Machine-learning estimates for real and hypothetical materials (not simulated directly):

We ran ML-r2SCAN on monoclinic Y$_6$PtSe$_5$ (space group #12) and found that its bulk elastic modulus is 72 GPa.
We ran ML-r2SCAN on monoclinic ordered MgSe$_{0.2}$S$_{0.8}$ (space group #12) and found that its bulk elastic modulus is 76 GPa.
When triclinic Ba$_{15}$Ce$_2$Si$_3$H$_5$N$_{15}$ (space group #2) is calculated with ML-r2SCAN, the bulk elastic modulus is 55 GPa.
We ran ML-r2SCAN on monoclinic CuSe$_3$Sr$_9$ (space group #9) and found that its bulk elastic modulus is 18.1 GPa.